tetragonal V$_{4}$CoC$_{4}$ (I4/mmm) by ML-r²SCAN -> maximum Drude plasma frequency 3.06 eV
orthorhombic ordered SrGa$_{1.5}$In$_{0.5}$ (Pmm2) by ML-r²SCAN -> elastic tensor component C$_{11}$ 99 GPa
orthorhombic CaMnO$_{2}$ (Pna2$_{1}$) by ML-r2SCAN+U and HSE06 -> Δn 0.029
R-3m RbSmO2(10-14) on Fm-3m CaSe(100) by ML-r2SCAN+rVV10 -> minimum distance across the interface d$_{min}$ 2.32 Å
hexagonal La$_{3}$Ru$_{3}$GeAs$_{2}$ (P$\bar{6}$2m) by ML-r²SCAN -> absorptive part ε$_{2}$ of the interband dielectric function averaged from 800 to 2500 nm 19.0
tetragonal Pd$_{7}$AuGa$_{2}$ (I4/mmm) by ML-r²SCAN -> crystal binding energy relative to isolated atoms 4.13 eV per atom
SrLa2BeO5 (P21/c) by ML-r²SCAN -> hydrostatic pressure coefficient of the energy gap 3 meV/GPa
monoclinic LiBaCaMg$_{2}$ScN$_{4}$ (P2$_{1}$/m) by ML-HSE06 -> estimated smallest direct band-gap energy E$_{g}$,dir 2.92 eV
monoclinic CuVSbO$_{6}$ (P2$_{1}$/c) by ML-r2SCAN+U -> max. atomic moment 0.73 μB
orthorhombic LaLuSe$_{3}$ (Pnma) by ML-r2SCAN+rVV10 -> elastic tensor component C$_{13}$ 52 GPa
monoclinic InNTe (C2/m) by ML-r2SCAN+rVV10 -> volume 29.7 Å³ per atom
orthorhombic LaPd$_{3}$Al$_{2}$ (Cmcm) by ML-r²SCAN -> resistivity–mean free path product (ρλ) 19.0 ×10⁻¹⁶ Ω m²